Crystal	Space group	System	Functional	Remark	Result
non-crystalline silicon bismuth oxide (Bi/(Si+Bi) = 0.21)	-	-	ML-r2SCAN+rVV10	a learned potential made the glass	formation energy -2.7 eV/atom
LaBiO3	P21/m	(012) surface	ML-r2SCAN	-	surface energy 0.4 J/m²